Estimates from a network trained on simulations for possibly hypothetical materials (not simulated directly)

Task: estimate the ML-r²SCAN result for the (0 1 0) triclinic Ho2CuS2O14Ru2 surface (space group P-1) (from the bulk band edges) (remark: 4f levels left out).
Answer: ionization energy 6.10 eV

Task: estimate the ML-r²SCAN result for the (10-14) rhombohedral NaHF2 surface (space group R-3m) (from the bulk band edges).
Answer: ionization energy 9.06 eV